Rough figures, taken from calculations and perturbed at random

When an Y–Lu defect pair (Y$_{\mathrm{Hf}}$–Lu$_{\mathrm{Hf}}$) in monoclinic hafnium oxide in P2$_{1}$/c is calculated with approximate HSE06 (remark: the host may rearrange around Lu_Hf–Y_Hf(+2); the host may rearrange around Lu_Hf–Y_Hf(+1)), the transition level above valence band (+2/+1) is 0.92 eV.